Estimates, from a fitted model

Each compound, then its ML-estimated average atomic volume [Å³]
HfC3: 10.8
ZnH4SN2: 10.4
SRh2O6: 11.2
AgBa2ReO6: 14.9
Sr2CuTe0.69W0.31O6: 12.5
Tm2Co21B6: 10.6
CeAs3Pt (Pbcm): 21
NaCuCrF6: 12.1
K2Fe3Cl2F6: 16.7
BaSbS3: 28
ZnMo2Se2O11: 13.6
Na2P12Pb9O40: 13.9
K2Bi5GdO11: 17.5
CeSn7Au3: 24
CaPt0.06Sn1.94F6: 16.8
Rb2FeBr4: 34
Zr6FeBi1.92Ru0.08: 22
Mn11SeCl11: 22
Sm3Si2Br3O7 (P21): 17.2
K2As4Pt3O14: 15.1
Li2Eu2BeH14Al2: 10.0
N7O5: 13.6
Si4S5: 23
Sr2YbSbO6: 13.7